# Predictions of a model fitted to DFT

amorphous SiO2/HfO2 with an oxide layer of 75% Sn and 25% P was studied in ML-r²SCAN (remark: a learned potential made the glass; this method failed a lab check; the HfO2 is largely crystalline), where its Vt shift equals -0.159 V.